Learned estimates of DFT results for possibly hypothetical materials (not simulated directly):

ML-r2SCAN run on Na3AlP2O8 (space group No. 12) finished: predicted band gap volume deformation potential = -7.06 eV
ML-r2SCAN+rVV10 run on AgSrAs (space group No. 84) finished: predicted band gap volume deformation potential = -2.96 eV
ML-r2SCAN run on praseodymium(III) oxide (Pr2O3) (space group No. 164) (remark: 4f levels left out) finished: predicted band gap volume deformation potential = -1.28 eV
ML-r2SCAN+rVV10 run on TeAs8O3 (space group No. 8) finished: predicted band gap volume deformation potential = 2.68 eV
ML-r2SCAN run on Ga3InAc4Se4O8 (space group No. 11) finished: predicted band gap volume deformation potential = -4.25 eV
ML-r2SCAN+rVV10 run on LaCaAsS (space group No. 160) finished: predicted band gap volume deformation potential = 2.87 eV
ML-r2SCAN+rVV10 run on C4H7ClBr2Na2O4S (space group No. 74) finished: predicted band gap volume deformation potential = 0.72 eV
ML-r2SCAN+U run on Rh2ScMoO6 (space group R3) finished: predicted band gap volume deformation potential = -1.18 eV
ML-r2SCAN+rVV10 run on La2Sb11H8C6O15 (space group P-1) finished: predicted band gap volume deformation potential = 2.97 eV
ML-r2SCAN run on SnY2BaSe6 (space group No. 46) finished: predicted band gap volume deformation potential = 1.24 eV
ML-r2SCAN+U+rVV10 run on C6H12MoO14P2 (space group No. 2) finished: predicted band gap volume deformation potential = 0.69 eV
ML-r2SCAN run on Cu3(WO3)F3 (space group P-1) finished: predicted band gap volume deformation potential = -0.38 eV
ML-r2SCAN run on HgCd(AsO4)(OH) (space group Pnma) finished: predicted band gap volume deformation potential = -0.13 eV
ML-r2SCAN run on MnMgLi3H8N5 (space group No. 14) finished: predicted band gap volume deformation potential = -0.93 eV
ML-r2SCAN+rVV10 run on CrSe2O6F2 (space group No. 147) finished: predicted band gap volume deformation potential = -0.13 eV
ML-r2SCAN+rVV10 run on Sr4LaY4InS12 (space group P-1) finished: predicted band gap volume deformation potential = 5.66 eV
ML-r2SCAN+rVV10 run on BiBr3 (space group R-3) finished: predicted band gap volume deformation potential = 1.34 eV
ML-r2SCAN run on Tl2PbCu(NO2)6 (space group Fmmm) finished: predicted band gap volume deformation potential = 1.81 eV
ML-r2SCAN+rVV10 run on Mg3LaP3 (space group No. 148) finished: predicted band gap volume deformation potential = 0.99 eV
ML-r2SCAN run on RbCaSiO3F (space group No. 189) finished: predicted band gap volume deformation potential = -4.93 eV
ML-r2SCAN run on CuLaB5O10 (space group No. 72) finished: predicted band gap volume deformation potential = 0.44 eV
ML-r2SCAN run on ZrOSe (space group No. 129) finished: predicted band gap volume deformation potential = 2.85 eV
ML-r2SCAN run on VCaBiO5 (space group No. 14) finished: predicted band gap volume deformation potential = 0.75 eV
ML-r2SCAN+U run on RbLiNiPO4F (space group No. 14) finished: predicted band gap volume deformation potential = -1.24 eV
ML-r2SCAN run on Ru2PbAg6O12Br2 (space group No. 164) finished: predicted band gap volume deformation potential = 1.28 eV
ML-r2SCAN+rVV10 run on C14H10PdN6O4 (space group No. 9) finished: predicted band gap volume deformation potential = 0.90 eV
ML-r2SCAN run on SrPr2ZnO5 (space group I4/mcm) (remark: 4f levels left out) finished: predicted band gap volume deformation potential = 0.80 eV
ML-r2SCAN run on Zn6K3Si6As10P3 (space group No. 149) finished: predicted band gap volume deformation potential = 0.48 eV
ML-r2SCAN run on InGa3O6 (space group No. 45) finished: predicted band gap volume deformation potential = -6.10 eV
ML-r2SCAN+rVV10 run on CaCeTl4SnTe6 (space group P4/mnc) finished: predicted band gap volume deformation potential = 1.99 eV
ML-r2SCAN run on ZnNa2Si5O12 (space group No. 13) finished: predicted band gap volume deformation potential = -3.91 eV
ML-r2SCAN run on ZnMnCr4S8 (space group C2/c) finished: predicted band gap volume deformation potential = 1.37 eV